compound, functional, remark, formation energy [eV/atom]
a-(SiO₂)₀.₈₇₂(ZrO₂)₀.₁₀₃(B₂O₃)₀.₀₂₆, ML-r2SCAN+rVV10, a learned potential made the glass, -3.01
a-Zr₀.₆₆Sr₀.₃₄O₀.₂₁₂N₀.₉₆₅, ML-r2SCAN+rVV10, a learned potential made the glass, -1.95
a-Sn₃₀As₃₂Te₂₀S₁₈, ML-r2SCAN+rVV10, a learned potential made the glass, -0.06
a-Ge₄₇Sb₂₇Se₁₉S₇, ML-r2SCAN+rVV10, a learned potential made the glass, 0.02
a-(Sc₂O₃)₀.₆₆₇(GeO₂)₀.₃₃₃, ML-r2SCAN+rVV10, a learned potential made the glass, -3.33
amorphous Si76H24 at 2.067 g/cm³, ML-r2SCAN+rVV10, a learned potential made the glass, 0.22
a-(HfO₂)₀.₆₄₉(Lu₂O₃)₀.₂₃₆(Ta₂O₅)₀.₁₁₅, ML-r2SCAN+rVV10, a learned potential made the glass, -3.64
a-Zn₆₂Ti₂₀Se₁₈, ML-r2SCAN+rVV10, a learned potential made the glass, -0.27
a-Ge₁₇Te₆₈Se₁₅, ML-r2SCAN+rVV10, a learned potential made the glass, 0.04
a-(GeO₂)₀.₆₉(ZnO)₀.₃₁, ML-r2SCAN+rVV10, a learned potential made the glass, -1.69
a-(Ga₂O₃)₀.₃₈₉(SnO₂)₀.₂₆₄(SiO₂)₀.₁₈₁(ZnO)₀.₁₆₇, ML-r2SCAN+rVV10, a learned potential made the glass, -2.04
a-(In₂O₃)₀.₄₇₁(SiO₂)₀.₃₅₃(ZrO₂)₀.₁₇₆, ML-r2SCAN+rVV10, a learned potential made the glass, -2.33
amorphous Fe67Co10Zr23, ML-r²SCAN, a learned potential made the glass, 0.03
a-As₂₄Sb₄₉Te₁₃S₁₄, ML-r2SCAN+rVV10, a learned potential made the glass, 0.04
a-(SiO₂)₀.₆₃₈(SrO)₀.₂₉₈(B₂O₃)₀.₀₆₄, ML-r2SCAN+rVV10, a learned potential made the glass, -3.05
amorphous Al71Hf20Ti9 oxide, ML-r2SCAN+rVV10, a learned potential made the glass, -3.35